Estimates, from a fitted model

Columns: ML-estimated bulk modulus K [GPa]; ML-estimated formation enthalpy per atom [eV/atom]; ML-estimated isotropic shear modulus [GPa]; ML-estimated Debye temperature [K]; ML-estimated average volume per atom [Å³]
ZnTi(AsO₄)₂, 85 -1.9 47.0 450 12.3
SrPdF₄, 66 -2.9 24.7 300 15.3
LiMnB₂, 105 -0.32 86 710 9.3
LaPO3 (space group Pnma), 102 -3.2 45.5 400 13.8
Mn₂GeF₄ (space group Pnma), 66 -2.5 28.0 350 14.1
AuNi2, 179 0.02 56 290 12.9
Zr₂Ta₂V₂ZnO₁₅, 124 -2.9 49.9 410 13.3
GaPSe4, 25.0 -0.41 14.0 200 26
CeB₂, 143 -0.70 112 550 12.8
CsCaZn₂F₇, 55 -3.2 26.9 320 14.9
Cs0.3K0.7N3, 18.4 -0.02 10.9 250 18.1
ScCuO₃, 160 -2.3 69 550 10.7
HfNi₁.₈₈AlAu₀.₁₂, 165 -0.61 48.9 280 14.1
ZrFeSb, 118 -0.59 61 330 18.6
Ba₂HgSi₂O₇, 84 -2.9 34.3 320 15.6
F₂₄Si₁₃₆, 84 -0.45 51 520 18.2